Estimates, from a fitted model

For each compound: ML-estimated ionization potential [electron volts]; ML-estimated room-temperature thermal conductivity [W/(m K)]
SrBe2P2: 4.18, 7.9
InBiSe2: 5.32, 0.74
Ge1.34Sn0.66N2: 5.38, 14
CsAsSe6: 5.21, 0.56
Pm-3m TlSnCl3: 6.56, 0.47
Ba2SrHo3Sb5: 3.52, 1.1